# Surrogate-model predictions for real and hypothetical materials (not simulated directly)

With ML-r2SCAN+rVV10, we obtain for a-Si–N–O–H (35 at.% Si, 22 at.% N, 7 at.% O and 36 at.% H, 2.432 g/cc) (remark: a learned potential made the glass) an E_form of -0.66 eV atom⁻¹. Calculations on orthorhombic Cu1 F4 K2 (Cmce, orthorhombic) with ML-r2SCAN+U yield an estimated energy band gap of 2.81 eV. With ML-DFT-r2SCAN, we obtain for orthorhombic B22 Si4 Ti13 (Pmmm, orthorhombic) a B0 of 237 GPa. Calculations on a-Ti–Sb–Te–Se (39 at.% Ti, 5 at.% Sb, 37 at.% Te and 19 at.% Se) with ML-r2SCAN+rVV10 (remark: a learned potential made the glass) yield an E_form of -0.61 eV atom⁻¹. With ML-DFT-r2SCAN, we obtain for Hf6NiSn2 (P-62m) a formation enthalpy of -0.41 eV atom⁻¹. Calculations on NdCoSi2 (Cmcm) with ML-DFT-r2SCAN yield a ħω_p of 4.14 eV. With ML-DFT-r2SCAN, we obtain for the neutral point defect V_B in monoclinic B4 Mo3 Y2 (P21/c, monoclinic) (B-rich) a formation energy E_f of 2.37 eV. With ML-DFT-r2SCAN, we obtain for Hf and Sc on each other's sites in trigonal C2 Hf3 Sc1 Te2 (P3m1, trigonal) (charge: 0) a formation energy of a close antisite pair of -0.15 eV. With ML-DFT-r2SCAN, we obtain for orthorhombic Co1 Gd1 Ge1 (Pnma, orthorhombic) (remark: without LO-TO splitting) a top zone-centre optical mode of 237 cm-1. With ML-r2SCAN+rVV10, we obtain for La3CoGaS7 (P63) a mh* of 4.6 m₀. Calculations on NaCu4(AsO4)3 (C2/c) with ML-r2SCAN, quasi-harmonic to first order yield a mean linear thermal expansion coefficient at 300 K from r2SCAN of 10.2 ×10⁻⁶ K⁻¹. Calculations on Ga3Hf on amorphous Al2O3 with ML-DFT-r2SCAN (remark: a learned potential made the glass; this method failed a lab check) yield an eWF of 4.02 eV. Calculations on the β-NaFeO2-type MgSiN2(100)/CuAu(101) interface with ML-r2SCAN+rVV10 (remark: this method failed a lab check) yield a W_sep of 1.69 J/m2. Calculations on tetragonal Ge10 Ni43 Sn7 Y2 (P4/mmm, tetragonal) with ML-DFT-r2SCAN yield a bulk resistivity at room temperature of 36.2 μΩ·cm. Calculations on triclinic Ga3 Mn1 O6 (P-1, triclinic) with ML-DFT-r2SCAN yield a B0 of 174 GPa. With ML-r2SCAN with HSE06 band edges, we obtain for Er2Pt on AlN(0001) (remark: this method failed a lab check; 4f levels left out) a ΦBn of 2.64 eV.